Properties predicted by machine learning for known or invented materials

| Compound | Space group | Theory | C33 [GPa] |
|---|---|---|---|
| ScAu<sub>6</sub>Bi | P4/mmm, tetragonal | ML-r2SCAN | 139 |
| BaCa<sub>2</sub>Lu<sub>6</sub>O<sub>12</sub> | P-6, hexagonal | ML-r2SCAN | 292 |
| Ti<sub>2</sub>VCdO<sub>5</sub> | P2<sub>1</sub>/m, monoclinic | ML-r2SCAN+U | 235 |
| Bi<sub>3</sub>Ir<sub>2</sub>AuGa<sub>3</sub> | P-62m, hexagonal | ML-r2SCAN | 144 |
| Y<sub>2</sub>UPt<sub>2</sub> | P2<sub>1</sub>/m, monoclinic | ML-r2SCAN | 124 |
| K<sub>7</sub>SrSc<sub>2</sub>B<sub>15</sub>O<sub>30</sub> | R32, rhombohedral | ML-r2SCAN | 80 |
| Si<sub>4</sub>SnSbPt<sub>18</sub> | P-1, triclinic | ML-r2SCAN | 288 |
| ordered Cs<sub>1.5</sub>K<sub>0.5</sub>NaAs | P3m1, trigonal | ML-r2SCAN+rVV10 | 23 |
| ZnBeS<sub>2</sub> | Pna2<sub>1</sub>, orthorhombic | ML-r2SCAN | 172 |
| TiV3Mo2Si2 | Pm | ML-r2SCAN | 350 |
| Pu<sub>2</sub>AlSi<sub>2</sub> | Immm, orthorhombic | ML-r2SCAN | 143 |
| Sc3Rh2AuAl3 | P-62m | ML-r2SCAN | 136 |
| SnZrTe2 | P-62m | ML-r2SCAN | 98 |
| Tm<sub>3</sub>Co<sub>4</sub>Ge<sub>4</sub> | Immm, orthorhombic | ML-r2SCAN | 213 |
| IrNb<sub>3</sub>Te<sub>6</sub> | P6<sub>3</sub>22, hexagonal | ML-r2SCAN | 153 |
| C<sub>12</sub>H<sub>10</sub>Li<sub>2</sub>Se<sub>4</sub>O<sub>10</sub> | P-1, triclinic | ML-r2SCAN+rVV10 | 31 |